Within ML-r2SCAN+rVV10, Ca7OCl12 (space group R-3) is found to have a hole effective mass mh* of 10.2 m0.
amorphous Ge15Te9Se76 was studied in ML-r2SCAN+rVV10 (remark: a learned potential made the glass), where its Young's modulus equals 13.4 GPa.
Within ML-r2SCAN with HSE06's shift, amorphous Zn57Si19Zr15B9 oxide (remark: a learned potential made the glass; this method failed a lab check) is found to have an estimated optical band gap (Tauc) of 4.17 eV.
Ti3Cr4Ga (space group Pmmm) was studied in ML-r2SCAN meta-GGA, where its bare plasma frequency ωpl equals 3.37 eV.
Within ML-DFT-LDA, a neutral O vacancy in LiMnP3O9 (space group P-1) (O-rich) is found to have an E_f of 3.99 eV.
Within ML-r2SCAN meta-GGA, zirconium in molybdenum at 750 K is found to have a grain boundary segregation free energy of -0.60 eV.
Mn2Co2Si2NiRu (space group F-43m) was studied in ML-r2SCAN meta-GGA, where its bare plasma frequency ωpl equals 4.16 eV.
a Hf/diamond(111) Schottky contact was studied in ML-r2SCAN meta-GGA, where its interface energy per unit area equals 1.74 J m-2.